Neural-network predictions for known or invented materials

We ran ML-r2SCAN+rVV10 on Sr3MgZn5S9 in No. 9 (temperature: 300 K) and found that its c-axis phonon thermal conductivity k_ph is 1.26 W m-1 K-1.